Predictions of a model fitted to DFT

When Fr2LiIrF6 (Fm-3m) is calculated with ML-HSE06, the predicted band gap is 4.53 eV. When C14H13Ir3O4S2 (P-1, No. 2) is calculated with ML-HSE06, the predicted band gap is 2.66 eV. We ran ML-HSE06 on Rb8(H6TeO6)(P8O24)·2H2O (P-1, No. 2) and found that its predicted band gap is 5.94 eV. We ran ML-DD-r2SCANH with spin-orbit coupling on Cs6Ta2Cd2Cu2Te11 (C2/m, No. 12) and found that its predicted band gap is 2.30 eV. When AlGe2Sb (I-42d, No. 122) is calculated with ML-HSE06, the predicted band gap is 0.74 eV. We ran ML-HSE06 on Zr7Ni7Ag8Pd7S29 (F-43m, No. 216) and found that its predicted band gap is 0.00 eV. We ran an ML model of an optimally tuned hybrid with spin-orbit coupling on the cesium potassium tin oxide CsKSn2O3 (R-3m, No. 166) and found that its predicted band gap is 2.24 eV. We ran ML-HSE06 on Y2Pd2Br (C2/m) and found that its predicted band gap is 0.00 eV. When the cobalt nickel phosphide CoNi3P2 (Ibam, No. 72) is calculated with ML-HSE06, the predicted band gap is 0.00 eV. When BaSrHfZrO6 (P21, No. 4) is calculated with ML-HSE06, the predicted band gap is 5.32 eV. We ran ML-HSE06 on Li6MgGe3Te2S8 (C2, No. 5) and found that its predicted band gap is 3.10 eV. When the barium neodymium zinc sulfide BaNd2ZnS5 (I4/mcm, No. 140) is calculated with ML-GW (G₀W₀@HSE06) (remark: 4f levels left out), the predicted band gap is 2.75 eV.